Surrogate-model predictions

bcc Mo, In_Mo–V_Mo pair / surrogate r2SCAN / energy barrier for diffusion (excluding formation) 1.72 eV
tetragonal ZrO2, +3 state of As interstitial / ML-estimated HSE06 / kinetic barrier to long-range diffusion 2.05 eV
rutile GeO2, interstitial Pt atom, q = +2 / ML-predicted HSE06 / migration barrier 1.31 eV
WSe2 (space group P63/mmc), +2 state of the Si interstitial, bulk 2H / ML-estimated r2SCAN / migration barrier 1.33 eV
TiC (space group Fm-3m), Zr_Ti–V_Ti pair, rock-salt / ML-predicted r2SCAN / migration barrier 5.32 eV
AlAs (space group F-43m), interstitially diffusing Br in charge state +1, zinc-blende / estimated r2SCAN / migration enthalpy 1.34 eV
wurtzite AlN, Cd on the Al site paired with a Al vacancy with charge -4 / ML-r2SCAN / migration barrier 2.4 eV
ZnS (space group F-43m), migration of interstitial Pd, zinc-blende, charge +2 / ML-r2SCAN / kinetic barrier to long-range diffusion 0.77 eV